Surrogate-model predictions

Formula  Functional  Remark  Result
I4/mmm Mn2Au(001) on Pbca HfO2(001)  ML-estimated r2SCAN+rVV10  this method failed a lab check: work of separation  work per unit area to separate the interface into two free surfaces 1.7 J m⁻²
Be(0001)–rock salt-type NbN(110) interface  ML-estimated r2SCAN+rVV10  this method has passed no lab check, and failed one on pairs that react  reversible work per unit area to separate the interface into two free surfaces 3 J m⁻²
cubic YRh2(110) grown on cubic Li(110)  ML-estimated r2SCAN+rVV10  -  work per unit area to separate the interface into two free surfaces 2.36 J m⁻²
tetragonal BiOCl(001) grown on cubic KF(100)  ML-estimated r2SCAN+rVV10  -  work per unit area to separate the interface into two free surfaces 0.21 J m⁻²
I4/mmm La2BiO2(103) on Fm-3m YH2(111)  ML-estimated r2SCAN+rVV10  -  work per unit area to separate the interface into two free surfaces 1.06 J m⁻²
rhombohedral ZnSnF6(01-12) grown on orthorhombic TlF(100)  ML-estimated r2SCAN+rVV10  -  work per unit area to separate the interface into two free surfaces 0.3 J m⁻²
hexagonal Zr5Si3(0001) grown on hexagonal HfB2(0001)  ML-estimated r2SCAN+rVV10  -  work per unit area to separate the interface into two free surfaces 4.74 J m⁻²
tetragonal IrO2(100) grown on orthorhombic Ir2Si(100)  ML-estimated r2SCAN+rVV10  -  work per unit area to separate the interface into two free surfaces 2.99 J m⁻²
orthorhombic WP2(021) grown on cubic Cu3TaS4(100)  ML-estimated r2SCAN+rVV10  this method failed a lab check: work of separation  work per unit area to separate the interface into two free surfaces 0.75 J m⁻²
tetragonal Hf3Si2(110) grown on cubic TiIr3(111)  ML-estimated r2SCAN+rVV10  -  work per unit area to separate the interface into two free surfaces 5.17 J m⁻²
cubic CuBr(110) grown on rhombohedral NaInS2(10-14)  ML-estimated r2SCAN+rVV10  -  work per unit area to separate the interface into two free surfaces 0.47 J m⁻²
Cmcm ZrSi2(010) on Cmcm MgTi2O5(110)  ML-estimated r2SCAN+rVV10  this method failed a lab check: work of separation  work per unit area to separate the interface into two free surfaces 1.97 J m⁻²
cubic DyH2(111) grown on cubic InSb(111)B  ML-estimated r2SCAN+rVV10  this method failed a lab check: work of separation  work per unit area to separate the interface into two free surfaces 1.21 J m⁻²
cubic Pt(100) grown on rhombohedral CaGa2As2(11-20)  ML-estimated r2SCAN+rVV10  this method failed a lab check: work of separation  work per unit area to separate the interface into two free surfaces 3.39 J m⁻²
I4/mmm NbPd3(101) on Pnma Ni2Si(100)  ML-estimated r2SCAN+rVV10  -  work per unit area to separate the interface into two free surfaces 4.84 J m⁻²
Fm-3m Rh(111) on Pm-3m VTc(111)  ML-estimated r2SCAN+rVV10  -  work per unit area to separate the interface into two free surfaces 5.38 J m⁻²
cubic Na(110) grown on hexagonal SrPd5(0001)  ML-estimated r2SCAN+rVV10  -  work per unit area to separate the interface into two free surfaces 2.1 J m⁻²
cubic Mo3Si(111) grown on rhombohedral Y2C(0001)  ML-estimated r2SCAN+rVV10  -  work per unit area to separate the interface into two free surfaces 3.14 J m⁻²
cubic HfRu(110) grown on hexagonal LiPd(10-10)  ML-estimated r2SCAN+rVV10  -  work per unit area to separate the interface into two free surfaces 3.76 J m⁻²
cubic PrMg(110) grown on hexagonal Os(10-11)  ML-estimated r2SCAN+rVV10  -  work per unit area to separate the interface into two free surfaces 3.82 J m⁻²
cubic YbIn(110) grown on cubic YIr2(110)  ML-estimated r2SCAN+rVV10  -  work per unit area to separate the interface into two free surfaces 3.02 J m⁻²
hexagonal TiSe(10-10) grown on orthorhombic NiSi(011)  ML-estimated r2SCAN+rVV10  -  work per unit area to separate the interface into two free surfaces 1.5 J m⁻²
cubic Nb3Au(100) grown on cubic BeSe(100)  ML-estimated r2SCAN+rVV10  this method failed a lab check: work of separation  work per unit area to separate the interface into two free surfaces 2.42 J m⁻²
cubic ScPt3(111) grown on rhombohedral NiS(02-21)  ML-estimated r2SCAN+rVV10  -  work per unit area to separate the interface into two free surfaces 2.31 J m⁻²
hexagonal Co(10-10) grown on orthorhombic ZrGe(001)  ML-estimated r2SCAN+rVV10  -  work per unit area to separate the interface into two free surfaces 3.12 J m⁻²
P42/mnm IrO2(100) on Pcca BiGaO3(001)  ML-estimated r2SCAN+rVV10  this method failed a lab check: work of separation  work per unit area to separate the interface into two free surfaces 1.59 J m⁻²
orthorhombic Ga(111) grown on cubic TiC(100)  ML-estimated r2SCAN+rVV10  -  work per unit area to separate the interface into two free surfaces 2.03 J m⁻²
cubic CoGa(111) grown on orthorhombic LaYO3(100)  ML-estimated r2SCAN+rVV10  this method failed a lab check: work of separation  work per unit area to separate the interface into two free surfaces 1.87 J m⁻²
P63/mmc Zr(10-10) on Pbcn W2C(111)  ML-estimated r2SCAN+rVV10  -  work per unit area to separate the interface into two free surfaces 4.8 J m⁻²
tetragonal Gd2BiO2(101) grown on cubic YRh2(100)  ML-estimated r2SCAN+rVV10  -  work per unit area to separate the interface into two free surfaces 2.35 J m⁻²
tetragonal Ba2HfS4(001) grown on cubic RbCaF3(100)  ML-estimated r2SCAN+rVV10  -  work per unit area to separate the interface into two free surfaces 0.6 J m⁻²
orthorhombic HfSi2(010) grown on tetragonal Gd2BiO2(103)  ML-estimated r2SCAN+rVV10  -  work per unit area to separate the interface into two free surfaces 2.1 J m⁻²